{"compound": "Y3Sc3Cu2Ni", "space_group": "P-62m", "method": "ML-r2SCAN", "least unscreened plasma energy over polarisations [eV]": 1.9}